Estimated by a model fitted to DFT

sodium hydride (100) (Fm-3m)/magnesium fluoride (100) (P42/mnm) junction | ML-r2SCAN+rVV10 | interfacial work of separation: 0.29 J/m2
tin monoxide (001) (P4/nmm)/copper vanadium selenide (100) (P-43m) junction | ML-r2SCAN+rVV10 | interfacial work of separation: 0.66 J/m2